Estimates, from a fitted model

For each compound: ML-estimated bandgap [eV]; ML-estimated ΔH_f [eV/atom]
K0.94Cs0.06F = 10.35 -2.94
NbZnS3 = 1.18 -1.06
LiPr0.25Sm0.75ZrS4 = 1.98 -1.97
ZrS1.52Se0.48 = 1.57 -1.71
Zn2P0.7Sb0.3Cl (Pna2_1, No. 33) = 2.25 -0.74
GdAl0.2Sc0.8O3 = 5.96 -3.86
InCrGeS4 = 1.29 -0.68
CsPr3Co4PO13 = 1.68 -2.47